# Output of a DFT surrogate for real and hypothetical materials (not calculations)

Crystal; Space group; Method; ħω_p [eV]
Sr9Y3Be3AlGa8; P-3m1; ML-r2SCAN; 2.21